# Learned estimates of DFT results (not first-principles results)

When amorphous Si45Zr32Al23 oxide is calculated with ML-DFT (r2SCAN) (remark: a learned potential made the glass), the ε(0) is 8.9.
When AgIn3Se5 (P1) is calculated with ML-r2SCAN+rVV10 (remark: without LO-TO splitting), the ω_max(Γ) is 229 cm⁻¹.
When PdSc2Bi (Fm-3m) is calculated with ML-r2SCAN+rVV10, the formation enthalpy is -0.66 eV per atom.
We ran ML-r2SCAN with HSE06's shift on Hf-Te-O glass (cation ratio Hf:Te = 53:47) (remark: a learned potential made the glass; this method failed a lab check) and found that its predicted Tauc bandgap Eg is 3.91 eV.
We ran ML-hybrid DFT (HSE06) on TiWPt2Fe2Si2 (I-42d) and found that its predicted bandgap is 0.24 eV.
We ran ML-r2SCAN+rVV10 with HSE06 band edges on the cubic YNi2(111)/SiO2(001) (P4_32_12) contact (remark: this method failed a lab check) and found that its ΦBn is 2.41 eV.
We ran ML-DD-RSH-CAM on antisite N on the Ti sublattice in Ti3N4 (P6_3/m) (remark: further charges may be stable) and found that its (0/-) level relative to the valence band maximum is 1.52 eV.
We ran ML-r2SCAN+U and HSE06 on V5Si2Ge3Ir5O30 (C2) and found that its electronic dielectric constant is 6.23.
We ran ML-DFT (r2SCAN) on Er2PdP2 (P6_3/mmc) and found that its electron-phonon resistivity at 300 K is 50 μΩ cm.
When amorphous SiO2/HfO2 with an oxide layer of 75% Ge and 25% Ba is calculated with ML-DFT (r2SCAN) (remark: a learned potential made the glass; this method failed a lab check; the HfO2 is largely crystalline), the threshold-voltage change (ΔVTH) is -0.517 V.
When GdLuO3 (R-3) is calculated with ML-DFT (r2SCAN), the αV/3 at 300 K is 6.0 ×10⁻⁶ K⁻¹.
We ran ML-hybrid DFT (HSE06) on the (110) surface of Ga2TeICl3 (C2/m) (from the bulk band edges) and found that its ionization potential is 6.86 eV.
We ran an ML model of the study of adsorption in HSE06+D4 (starting from r2SCAN+rVV10's structures) on the Mg4CdSe5 (01-11) surface (P3m1) and found that its HSE06-D4 adsorption energy of CO is -0.54 eV.
When Cu2PbTiS4 (I-42m) is calculated with ML-DFT (r2SCAN), the electronic dielectric constant is 10.0.
When the GaAs0.6875P0.3125–Ge heterointerface, coherently strained to (001)-oriented GaAs is calculated with ML-HSE06 with spin–orbit coupling (remark: this method failed a lab check), the conduction band offset of the second layer with respect to the first layer is -0.17 eV.
When cubic double perovskite Sr2ZnWO6 is calculated with ML-r2SCAN and HSE06, the electronic dielectric constant is 4.14.